{"formula": "In0.1875Al0.8125As0.6875P0.3125/AlAs0.875Sb0.125 on GaAs(001)", "xc": "ML-HSE06 + spin-orbit coupling", "remark": "this method failed a lab check", "band offset CBM(AlAs0.875Sb0.125) − CBM(In0.1875Al0.8125As0.6875P0.3125) [eV]": 0.0}
{"formula": "Cu4Si8S3O9", "sg": "P3, no. 143", "xc": "ML-DD-r²SCANH with spin-orbit coupling", "predicted bandgap [eV]": 3.0}